Estimated by a model fitted to DFT

- P6/mmm YB2(10-11) on F-43m LiZnN(110): ML-estimated r2SCAN+rVV10 (remark: this method failed a lab check: work of separation) work of separation 2.35 J/m²
- P4/mmm MnPt(110) on I4/mmm Gd2BiO2(101): ML-estimated r2SCAN+rVV10 work of separation 2 J/m²